ML-HSE06 gives substitutional Dy on the Hf site in ZrHf₇O₁₆ (space group P1̄, No. 2) (remark: further charges may be stable; 4f levels left out) a (−1/0) thermodynamic transition level above the valence band edge of 0.52 eV. ML-r2SCAN+rVV10 with HSE06 band edges predicts that substitutional N on the O site in strontium hydroxyfluoride (space group C2/m, No. 12) (remark: further charges may be stable) has a (−1/0) thermodynamic transition level above the valence band edge of 3.66 eV. ML-DD-RSH-CAM gives interstitial H in CuYO₂ (space group R3̄m, No. 166) (remark: further charges may be stable) a (−1/0) thermodynamic transition level above the valence band edge of 3.02 eV. ML-r2SCAN with HSE06 band edges gives substitutional As on the S site in Ge₃Ir₂S₃ (space group R3̄, No. 148) (remark: further charges may be stable) a (−1/0) thermodynamic transition level above the valence band edge of 0.00 eV. ML-HSE06 predicts that substitutional P on the S site in GeAsS (space group Pnna, No. 52) (remark: further charges may be stable) has a (−1/0) thermodynamic transition level above the valence band edge of 1.28 eV. ML-r2SCAN+rVV10 with HSE06 band edges predicts that substitutional La on the Ga site in Ga₂GeTe (space group I4̄2d, No. 122) (remark: further charges may be stable) has a (−1/0) thermodynamic transition level above the valence band edge of 1.11 eV. ML-r2SCAN with HSE06 band edges gives substitutional N on the O site in rock-salt magnesia (remark: further charges may be stable) a (−1/0) thermodynamic transition level above the valence band edge of 2.60 eV. ML-r2SCAN with HSE06 band edges gives substitutional Ga on the W site in WLi₄O₅ (space group P1̄, No. 2) (remark: further charges may be stable) a (−1/0) thermodynamic transition level above the valence band edge of 1.69 eV. ML-r2SCAN with HSE06 band edges gives substitutional C on the S site in HgCuAgSiS₄ (space group I4̄, No. 82) (remark: further charges may be stable) a (−1/0) thermodynamic transition level above the valence band edge of 0.80 eV. ML-DD-RSH-CAM predicts that substitutional P on the Cr site in Cr₉Rb₂CsS₁₅ (space group C2/m, No. 12) (remark: further charges may be stable) has a (−1/0) thermodynamic transition level above the valence band edge of 2.14 eV. ML-HSE06 gives substitutional Al on the C site in Mg₂B₂₄C (space group P4̄n2, No. 118) (remark: further charges may be stable) a (−1/0) thermodynamic transition level above the valence band edge of 1.51 eV. ML-HSE06 predicts that substitutional C on the Se site in InZnPSe (space group R3m, No. 160) (remark: further charges may be stable) has a (−1/0) thermodynamic transition level above the valence band edge of 0.21 eV. ML-HSE06 gives Mg on Na's site in NaPbB5O9 (space group P21/c) (remark: further charges may be stable) a (−1/0) thermodynamic transition level above the valence band edge of 5.21 eV. ML-DD-RSH-CAM gives interstitial H in BiHg₁₀AsSe₅S₈ (space group R3m, No. 160) (remark: further charges may be stable) a (−1/0) thermodynamic transition level above the valence band edge of 1.14 eV. ML-HSE06 predicts that a vacancy on the As sublattice in ZnMg₇Si₇GeAs₈P₈ (space group P2₁, No. 4) (remark: further charges may be stable) has a (−1/0) thermodynamic transition level above the valence band edge of 1.06 eV. ML-r2SCAN with HSE06 band edges predicts that substitutional N on the O site in Sn₇TiO₁₆ (space group Immm, No. 71) (remark: further charges may be stable) has a (−1/0) thermodynamic transition level above the valence band edge of 2.26 eV.